A fitted model's guesses for possibly hypothetical materials (not first-principles results)

With ML-RPBE, we obtain for the (110) CuFe4Pd7V3Y3 surface in P4/nmm a RPBE adsorption energy of H of -0.70 eV.
Calculations on a-Ti0.47Ge0.41Ga0.12O1.94 with ML-r2SCAN+rVV10 (remark: a learned potential made the glass) yield a ρ of 4.04 g cm⁻³.